Surrogate-model predictions for known or invented materials (not simulated directly):

1. monoclinic BAl7N8 (space group Cm): ML-DFT (r2SCAN) maximum shear piezoelectric coefficient d 6.2 pC/N
2. Be3Te2S (space group Cc): ML-DFT (r2SCAN) maximum shear piezoelectric coefficient d 3.5 pC/N
3. trigonal LaNpNb3TeCl13 (space group P3m1): ML-r2SCAN+rVV10 and r2SCAN maximum shear piezoelectric coefficient d 7.8 pC/N
4. monoclinic SrAg2GeSe2S2 (space group C2): ML-r2SCAN+rVV10 and r2SCAN maximum shear piezoelectric coefficient d 27.0 pC/N
5. tetragonal Nd3Si6N11 (space group P4bm): ML-DFT (r2SCAN) maximum shear piezoelectric coefficient d 4.8 pC/N
6. VH2AsO4 (space group Pna21): ML-DFT (r2SCAN) maximum shear piezoelectric coefficient d 15.3 pC/N
7. monoclinic CaBe(AsS4)F (space group Cc): ML-DFT (r2SCAN) maximum shear piezoelectric coefficient d 15.0 pC/N
8. cubic In3TaS4 (space group I-43m): ML-DFT (r2SCAN) maximum shear piezoelectric coefficient d 106 pC/N
9. orthorhombic KBi(SO4)Cl2 (space group P212121): ML-DFT (r2SCAN) maximum shear piezoelectric coefficient d 13.7 pC/N
10. Ca3Zn3Te2SeSO2 (space group P1): ML-r2SCAN+rVV10 and r2SCAN maximum shear piezoelectric coefficient d 13.0 pC/N
11. orthorhombic BaLaGa3O7 (space group Cmm2): ML-DFT (r2SCAN) maximum shear piezoelectric coefficient d 12.4 pC/N
12. triclinic Cd2ZrSiAs4 (space group P1): ML-r2SCAN+rVV10 and r2SCAN maximum shear piezoelectric coefficient d 9.6 pC/N
13. tetragonal Cd4Te2SeO (space group I-42m): ML-r2SCAN+rVV10 and r2SCAN maximum shear piezoelectric coefficient d 12.2 pC/N
14. tetragonal Ca2SnGeN4 (space group I-4): ML-DFT (r2SCAN) maximum shear piezoelectric coefficient d 81 pC/N
15. tetragonal InZrTaO6 (space group P42nm): ML-r2SCAN+U and HSE06 maximum shear piezoelectric coefficient d 2.18 pC/N
16. SrGe2P2 (space group P42mc): ML-DFT (r2SCAN) maximum shear piezoelectric coefficient d 3.9 pC/N